Values estimated by a neural network (not first-principles results).

Calculations on Cs2SbICl5 (1 0 6) [P4/mmm, #123] with ML-r²SCAN yield a specific surface energy of 0.1 J m⁻².
With ML-r²SCAN, we obtain for Cs3CaH5 (0 1 1) [Immm, #71] a specific surface energy of 0.2 J m⁻².
Calculations on Y2Te2S (0001) [R-3m, #166] with ML-r2SCAN+rVV10 yield a specific surface energy of 0.1 J m⁻².
Calculations on the (110) surface of ZrMo2B4 [Immm] with ML-r²SCAN yield a specific surface energy of 2.7 J m⁻².